Output of a DFT surrogate for real and hypothetical materials (not simulated directly)

orthorhombic scandium(III) selenide (Fddd, orthorhombic), F-on-Se substitution | ML-DD-RSH-CAM (remark: further charges may be stable) | transition level ε(+/0) measured from the VBM: 1.68 eV
Ag2CdSiTeSe3 (Cm), Fe on Cd's site | ML-DD-RSH-CAM (remark: further charges may be stable) | transition level ε(+/0) measured from the VBM: 0.14 eV
monoclinic ordered Ga0.75Sc0.25N (Pm, monoclinic), N-on-Sc antisite defect | ML-HSE06 (remark: further charges may be stable) | transition level ε(+/0) measured from the VBM: 1.82 eV
hexagonal magnesium telluride (P63/mmc, hexagonal), vanadium-on-Mg substitution | ML-HSE06 (remark: further charges may be stable) | transition level ε(+/0) measured from the VBM: 0.19 eV
orthorhombic BaN4Sr2W (Pmn21, orthorhombic), interstitial H | ML-HSE06 (remark: further charges may be stable) | transition level ε(+/0) measured from the VBM: 2.18 eV
orthorhombic O5Sn2Zn (Cmcm, orthorhombic), Al-on-Sn substitution | ML-HSE06 (remark: further charges may be stable) | transition level ε(+/0) measured from the VBM: 0.53 eV
SrAl2TeO6 (C2/c), La on Te's site | ML-r²SCAN with HSE06 band edges (remark: further charges may be stable) | transition level ε(+/0) measured from the VBM: 0.94 eV
Al3GaO6 (Ia-3), Sr on Ga's site | ML-r²SCAN with HSE06 band edges (remark: further charges may be stable) | transition level ε(+/0) measured from the VBM: 0.94 eV
tetragonal AgCsO (I4/mmm, tetragonal), Cu-on-O substitution | ML-HSE06 (remark: further charges may be stable) | transition level ε(+/0) measured from the VBM: 0.76 eV
monoclinic Hf2N6Sr5 (C2/c, monoclinic), O-on-N substitution | ML-r²SCAN with HSE06 band edges (remark: further charges may be stable) | transition level ε(+/0) measured from the VBM: 2.40 eV
monoclinic Ba3Mg7O34WZn21 (P21/m, monoclinic), Sm-on-Mg substitution | ML-HSE06 (remark: further charges may be stable; 4f levels left out) | transition level ε(+/0) measured from the VBM: 3.31 eV
orthorhombic Cu2KNbSe4 (Ama2, orthorhombic), W-on-Nb substitution | ML-HSE06 (remark: further charges may be stable) | transition level ε(+/0) measured from the VBM: 1.37 eV
orthorhombic silver(III) oxide (Fdd2, orthorhombic), Cl-on-O substitution | ML-r²SCAN with HSE06 band edges (remark: further charges may be stable) | transition level ε(+/0) measured from the VBM: 1.57 eV
orthorhombic AgSe7SiSn2Tb (Pca21, orthorhombic), Ag vacancy | ML-DD-RSH-CAM (remark: further charges may be stable; 4f levels left out) | transition level ε(+/0) measured from the VBM: 0.13 eV
C12H12AgN3O3S (P-1), S vacancy | ML-r²SCAN with HSE06 band edges (remark: further charges may be stable) | transition level ε(+/0) measured from the VBM: 0.55 eV
ZnTe (P63mc), interstitial Te | ML-r²SCAN+rVV10 with HSE06 band edges (remark: further charges may be stable) | transition level ε(+/0) measured from the VBM: 0.30 eV
HgAlSbTe (R3m), Sb vacancy | ML-r²SCAN+rVV10 with HSE06 band edges (remark: further charges may be stable) | transition level ε(+/0) measured from the VBM: 0.26 eV
MgO (Fm-3m), Cu on Mg's site | ML-r²SCAN with HSE06 band edges (remark: further charges may be stable) | transition level ε(+/0) measured from the VBM: 1.73 eV
K2CdO2 (Pbcn), In on Cd's site | ML-r²SCAN with HSE06 band edges (remark: further charges may be stable) | transition level ε(+/0) measured from the VBM: 2.61 eV
monoclinic ordered FrGa0.5Al0.5Se2 (C2, monoclinic), Fr-on-Al antisite defect | ML-HSE06 (remark: further charges may be stable) | transition level ε(+/0) measured from the VBM: 0.74 eV
rhombohedral calcium cyanamide (R-3m, rhombohedral), Mn-on-Ca substitution | ML-HSE06 (remark: further charges may be stable) | transition level ε(+/0) measured from the VBM: 0.79 eV
monoclinic As4S3Se2 (C2/c, monoclinic), S-on-As antisite defect | ML-r²SCAN+rVV10 with HSE06 band edges (remark: further charges may be stable) | transition level ε(+/0) measured from the VBM: 0.55 eV
rhombohedral aluminum oxide (R-3c, rhombohedral), U-on-Al substitution | ML-DD-RSH-CAM (remark: further charges may be stable) | transition level ε(+/0) measured from the VBM: 5.20 eV
orthorhombic AlNO2Zn2 (Cmc21, orthorhombic), Rh-on-Zn substitution | ML-HSE06 (remark: further charges may be stable) | transition level ε(+/0) measured from the VBM: 1.41 eV
rhombohedral ordered In0.5Al0.5P (R3m, rhombohedral), P vacancy | ML-r²SCAN with HSE06 band edges (remark: further charges may be stable) | transition level ε(+/0) measured from the VBM: 1.13 eV
rhombohedral F12H6PbZn (R-3, rhombohedral), Zn vacancy | ML-DD-RSH-CAM (remark: further charges may be stable) | transition level ε(+/0) measured from the VBM: 3.21 eV
triclinic Al8CMo8O48V7 (P1, triclinic), vanadium vacancy | ML-r²SCAN with HSE06 band edges (remark: further charges may be stable) | transition level ε(+/0) measured from the VBM: 0.79 eV
HgZnAs2 (P42/m), Zn on Hg's site | ML-r²SCAN+rVV10 with HSE06 band edges (remark: further charges may be stable) | transition level ε(+/0) measured from the VBM: 0.12 eV
Sr3As4S9 (Pna21), La on Sr's site | ML-r²SCAN with HSE06 band edges (remark: further charges may be stable) | transition level ε(+/0) measured from the VBM: 1.79 eV
orthorhombic BaFO5SeV (Pbca, orthorhombic), O vacancy | ML-HSE06 (remark: further charges may be stable) | transition level ε(+/0) measured from the VBM: 2.54 eV
orthorhombic O4SnTi (Cmmm, orthorhombic), interstitial H | ML-DD-RSH-CAM (remark: further charges may be stable) | transition level ε(+/0) measured from the VBM: 3.80 eV
rhombohedral tricalcium tungstate (R-3, rhombohedral), O vacancy | ML-r²SCAN with HSE06 band edges (remark: further charges may be stable) | transition level ε(+/0) measured from the VBM: 4.12 eV